Output of a DFT surrogate for known or invented materials (not simulated directly).

Within ML-r²SCAN, the neutral magnesium vacancy in intermetallic SrMg₄Ag₂ (I4/mmm) (Mg-rich) is found to have a defect formation energy of 0.88 eV.
the silver phosphide Ag₂P₃ (C2/m) was studied in ML-r²SCAN+rVV10, where its mean lattice thermal conductivity with one isotope of each element at 300 K by the Boltzmann equation in r2SCAN equals 1.56 W/(m K).